According to ML-r²SCAN+rVV10, glassy S0.54Ge0.35Sb0.11 (remark: a learned potential made the glass) has a dens. of 3.65 g/cm^3.
At the ML-HSE06 + SOC level, a Hg0.3125Zn0.6875Te/In0.0625Ga0.9375As0.75Sb0.25 heterostructure, strained to InP (110) (remark: this method failed a lab check) shows a valence band step from In0.0625Ga0.9375As0.75Sb0.25 to Hg0.3125Zn0.6875Te of 0.12 eV.